Rough figures, taken from calculations and perturbed at random.

With exchange and correlation described by approximate hybrid DFT (HSE06), the metastable (+1/0) thermodynamic transition level below the conduction band edge for B on Be's site next to B on Be's site in wurtzite BeO (P63mc) is about 3.6 eV.
When diffusion of the N_Si-Vac_Si complex in 3C-SiC (-1 charge state, unpaired electrons: 2) is treated with approximate hybrid DFT (HSE06), the energy of the highest saddle point for an impurity jump is about 5.84 eV.
For a Si–Ca defect pair (Si_Y–Ca_Y) in cubic Y2O3 (Ia-3), approximate hybrid DFT (HSE06) gives the complex binding energy for neutral defects (positive if bound) as about 4.98 eV.
Going by approximate DFT (r2SCAN), the (+2/+1) thermodynamic transition level above the valence band edge for a vacancy–N defect pair (Vac_La–N_O) in rhombohedral LaAlO3 should be about 0.9 eV.
According to approximate DFT (r2SCAN), the shift in band alignment of AlAs with respect to GaAs for H_i at the AlAs/GaAs(001) heterointerface (sheet concentration of 1.56×10¹⁴ atoms/cm²) (remark: a nearly equal site gives another shift) equals about -0.1 eV.
If approximate hybrid DFT (HSE06) is used for Sc in place of Al or Ga at the interface of Al0.25Ga0.75As on GaAs(001) (1.56×10¹⁴ per cm²), the resulting dopant energy in bulk Al0.25Ga0.75As relative to bulk GaAs is about 0.13 eV.
